Surrogate-model predictions for materials that may not exist.

Hf2S (space group Pnnm), neutral Hf vacancy, Hf-rich by ML-r²SCAN -> E<sub>f</sub> 2.07 eV
LiMnTe<sub>2</sub> (space group P-31m, trigonal), neutral manganese monovacancy (VMn), Mn-rich growth conditions by ML-r²SCAN -> E<sub>f</sub> 2.11 eV
Ti<sub>2</sub>CrB<sub>2</sub> (space group P4/mbm, tetragonal), neutral boron monovacancy (VB), B-rich growth conditions by ML-r²SCAN -> E<sub>f</sub> 3.20 eV
C<sub>8</sub>H<sub>20</sub>F<sub>4</sub>O<sub>4</sub>Te (space group P2<sub>1</sub>, monoclinic), neutral fluorine monovacancy (VF), F-rich growth conditions by ML-r²SCAN -> E<sub>f</sub> 4.07 eV
SrSnGeO<sub>5</sub> (space group P2<sub>1</sub>/c, monoclinic), neutral oxygen monovacancy (VO), O-rich growth conditions by ML-r²SCAN -> E<sub>f</sub> 3.71 eV
ThRhPd<sub>2</sub> (space group P4/mmm, tetragonal), neutral thorium monovacancy (VTh), Th-rich growth conditions by ML-r²SCAN -> E<sub>f</sub> 5.12 eV
triplite-type Cd<sub>2</sub>(PO<sub>4</sub>)F, neutral phosphorus monovacancy (VP), P-rich growth conditions by ML-r²SCAN -> E<sub>f</sub> 13.09 eV
Mn4MgAl (space group P-1), neutral Mg vacancy, Mg-rich by ML-r²SCAN -> E<sub>f</sub> 1.73 eV
Mg<sub>13</sub>Ge<sub>5</sub>N<sub>2</sub> (space group Pnnm, orthorhombic), neutral nitrogen monovacancy (VN), N-rich growth conditions by ML-r²SCAN -> E<sub>f</sub> 3.54 eV
Sc2ZnN (space group Cmcm), neutral Zn vacancy, Zn-rich by ML-r²SCAN -> E<sub>f</sub> 1.63 eV
C<sub>16</sub>H<sub>12</sub>N<sub>2</sub>O<sub>2</sub> (space group Pnna, orthorhombic), neutral nitrogen monovacancy (VN), N-rich growth conditions by ML-r²SCAN -> E<sub>f</sub> 2.13 eV
Y<sub>5</sub>Rh<sub>2</sub>O<sub>12</sub> (space group C2/m, monoclinic), neutral oxygen monovacancy (VO), O-rich growth conditions by ML-r²SCAN -> E<sub>f</sub> 2.22 eV